Surrogate-model predictions

At the ML-predicted HSE06 level, Ag on Hf's site next to N on O's site in monoclinic HfO2 (space group P21/c) shows a binding energy (positive if they attract) (between neutral defects) of 3.88 eV. At the estimated HSE06 level, the Feᵢ–Zr_Al pair in θ-alumina (remark: shallow levels aren't counted) shows a transition level above valence band (0/-1) of 5.74 eV.